ML estimates for known or invented materials

Within ML-HSE06, ZrZn2Ge2 in P-3m1 is found to have an estimated band gap of 0.00 eV.